* a-Ga0.9Al0.1O0.91N0.39 in contact with GaN: ML-r²SCAN with hybrid band edges (remark: a learned potential made the glass; this method failed a lab check) ΔEc (Ga0.9Al0.1O0.91N0.39 relative to GaN) 0.26 eV
* a-Al0.9Nd0.1O0.91N0.39 in contact with 4H-SiC: ML-r²SCAN with hybrid band edges (remark: a learned potential made the glass; this method failed a lab check; 4f levels left out) ΔEc (Al0.9Nd0.1O0.91N0.39 relative to 4H-SiC) 0.65 eV
* a-Al0.5B0.5O0.6N0.6 in contact with Ge: ML-r²SCAN with hybrid band edges (remark: a learned potential made the glass; this method failed a lab check) ΔEc (Al0.5B0.5O0.6N0.6 relative to Ge) 3.15 eV
* a-Mg0.6Hf0.4O1.4 in contact with 4H-SiC: ML-r²SCAN with hybrid band edges (remark: a learned potential made the glass; this method failed a lab check) ΔEc (Mg0.6Hf0.4O1.4 relative to 4H-SiC) 0.53 eV
* amorphous Zr0.8Al0.2O1.9 on AlGaAs2: ML-r²SCAN with hybrid band edges (remark: a learned potential made the glass; this method failed a lab check) ΔEc (Zr0.8Al0.2O1.9 relative to AlGaAs2) 0.96 eV
* amorphous Zn0.6La0.4Se1.2 on 4H-SiC: ML-r²SCAN with hybrid band edges (remark: a learned potential made the glass; this method failed a lab check) ΔEc (Zn0.6La0.4Se1.2 relative to 4H-SiC) 0.09 eV
* a-Tm0.8Y0.2O1.5 in contact with 4H-SiC: ML-r²SCAN with hybrid band edges (remark: a learned potential made the glass; this method failed a lab check; 4f levels left out) ΔEc (Tm0.8Y0.2O1.5 relative to 4H-SiC) -0.06 eV
* a-La0.9Nd0.1O1.5 in contact with 4H-SiC: ML-r²SCAN with hybrid band edges (remark: a learned potential made the glass; this method failed a lab check; 4f levels left out) ΔEc (La0.9Nd0.1O1.5 relative to 4H-SiC) 0.01 eV
* amorphous Hf0.9Sr0.1O1.9 on GaN: ML-r²SCAN with hybrid band edges (remark: a learned potential made the glass; this method failed a lab check) ΔEc (Hf0.9Sr0.1O1.9 relative to GaN) 1.97 eV
* a-N0.8Pr0.2O2.3 in contact with GaN: ML-r²SCAN with hybrid band edges (remark: a learned potential made the glass; this method failed a lab check; 4f levels left out) ΔEc (N0.8Pr0.2O2.3 relative to GaN) 2.50 eV
* a-Ta0.7La0.3O2.2 in contact with InP: ML-r²SCAN with hybrid band edges (remark: a learned potential made the glass; this method failed a lab check) ΔEc (Ta0.7La0.3O2.2 relative to InP) 2.21 eV
* a-Nd0.7Dy0.3O1.5 in contact with Ge: ML-r²SCAN with hybrid band edges (remark: a learned potential made the glass; this method failed a lab check; 4f levels left out) ΔEc (Nd0.7Dy0.3O1.5 relative to Ge) 2.49 eV
* a-Al0.5La0.5O1.29N0.14 in contact with single-layer WS2: ML-r²SCAN with hybrid band edges (remark: a learned potential made the glass; this method failed a lab check) ΔEc (Al0.5La0.5O1.29N0.14 relative to WS2) 2.89 eV
* a-Hf0.9Lu0.1O1.95 in contact with 4H-SiC: ML-r²SCAN with hybrid band edges (remark: a learned potential made the glass; this method failed a lab check) ΔEc (Hf0.9Lu0.1O1.95 relative to 4H-SiC) 0.83 eV
* a-AlBO3 in contact with single-layer MoS2: ML-r²SCAN with hybrid band edges (remark: a learned potential made the glass; this method failed a lab check) ΔEc (AlBO3 relative to MoS2) 2.81 eV
* amorphous Nd0.7Al0.3O1.09N0.27 on 4H-SiC: ML-r²SCAN with hybrid band edges (remark: a learned potential made the glass; this method failed a lab check; 4f levels left out) ΔEc (Nd0.7Al0.3O1.09N0.27 relative to 4H-SiC) 0.16 eV